Machine-learning estimates for materials that may not exist:

| compound | symmetry | functional | effective mass of holes [mₑ] |
|---|---|---|---|
| triclinic Sc₁₂Bi₈Te₁₅S₁₅ | P1̄ | ML-r2SCAN+rVV10 | 0.61 |